| Crystal | Space group | Method | Modulus of rigidity [GPa] |
|---|---|---|---|
| Zn4PoTeMoRh7 | P-6m2 | ML-GGA-PBEsol | 55 |
| hexagonal Ir3WY2 | P63mc | ML-r2SCAN meta-GGA | 79 |
| YTe2 | P4/mbm | ML-r2SCAN+rVV10 | 27.5 |
| tetragonal RhOsBaB2 | I-4m2 | ML-r2SCAN meta-GGA | 49 |